{"formula": "MnCrTiO7", "sg": "P-3, #147", "xc": "ML-r²SCAN+U and HSE06", "optical reflectivity at photon energies below E_g": 0.146}
{"formula": "Ca2MgP2", "sg": "Cmc21, #36", "xc": "ML-r²SCAN", "optical reflectivity at photon energies below E_g": 0.206}
{"formula": "YBiSeS2", "sg": "R3m, #160", "xc": "ML-HSE06", "optical reflectivity at photon energies below E_g": 0.232}
{"formula": "K2Rb2CdN2", "sg": "P-1, #2", "xc": "ML-r²SCAN and r²SCAN+rVV10", "optical reflectivity at photon energies below E_g": 0.128}
{"formula": "BaTh(AsO4)2", "sg": "C2/c, #15", "xc": "ML-r²SCAN", "optical reflectivity at photon energies below E_g": 0.084}
{"formula": "BaGdSeIBr2", "sg": "P-1, #2", "xc": "ML-HSE06", "optical reflectivity at photon energies below E_g": 0.115}
{"formula": "Hf2Ti3GeO12", "sg": "P-1, #2", "xc": "ML-HSE06", "optical reflectivity at photon energies below E_g": 0.144}
{"formula": "Zn8Se7Te", "sg": "F-43m, #216", "xc": "ML-HSE06", "optical reflectivity at photon energies below E_g": 0.183}
{"formula": "LiTmSiO4", "sg": "Pnma", "xc": "ML-HSE06", "optical reflectivity at photon energies below E_g": 0.068}
{"formula": "Ba10Ca3V6C4O36", "sg": "R32", "xc": "ML-r²SCAN and HSE06", "optical reflectivity at photon energies below E_g": 0.082}
{"formula": "GaGeNbO6", "sg": "I-4, #82", "xc": "ML-r²SCAN+U", "optical reflectivity at photon energies below E_g": 0.127}
{"formula": "Sc3HgCrS7", "sg": "P63, #173", "xc": "ML-HSE06", "optical reflectivity at photon energies below E_g": 0.208}
{"formula": "Na2TiTlF7", "sg": "Pnma", "xc": "ML-r²SCAN+U and HSE06", "optical reflectivity at photon energies below E_g": 0.0449}
{"formula": "CoSiO3", "sg": "P42/m", "xc": "ML-HSE06", "optical reflectivity at photon energies below E_g": 0.070}
{"formula": "Sr2YTlS5", "sg": "Cmc21, #36", "xc": "ML-HSE06", "optical reflectivity at photon energies below E_g": 0.170}
{"formula": "Hg2ZnTe3", "sg": "Cc, #9", "xc": "ML-r²SCAN and r²SCAN+rVV10", "optical reflectivity at photon energies below E_g": 0.305}